Crystal & Space group & Theory & Remark & Maximum zone-center phonon frequency (no LO-TO splitting) [cm-1] \\
\hline
MgO$_4$V & Imma & ML-r2SCAN+U & without LO-TO splitting & 1098 \\